Estimates, from a fitted model

Columns: ML-estimated elastic stiffness c_44 [GPa]; ML-estimated CTE [10⁻⁶/K]; ML-estimated shear modulus [gigapascals]
B0.3Si0.7: 95 7.0 100
Ba0.9Sr0.1: 9.4 20 5.8
Ca4MnO6: 76 13 75
Re3YO12: 20.8 12 20
Ta0.72Si0.28: 120 6.7 110
Li2BaCr2O8: 23.3 19 24
FeBa2SbO6: 91 9 80
BeK2Se2: 10.4 27 11
CdF11TlZr2: 17.0 13 18
AlSe: 9.1 10 18
Rb3SiCl7: 6.7 38 6.5
Ti0.66Ni1.34: 90 11 80
P2S5 [R3c, #161]: 4.63 21 7.0
Ti2Sm2S7: 42.4 14 39
Hf2Dy2S7: 45.5 11 44
EuTi0.9Ta0.1O3: 102 9 100